Estimated by a model fitted to DFT

Q: What does estimated r2SCAN+rVV10 give for F-43m ScPtSb(110) on P42/mnm MgF2(110)?
A: The W<sub>sep</sub> is 1.2 J m⁻².

Q: What does estimated r2SCAN+rVV10 give for Cmcm Hf3AlN(010) on I-42m Cu2ZnGeS4(110) (remark: this method failed a lab check: work of separation)?
A: The W<sub>sep</sub> is 3 J m⁻².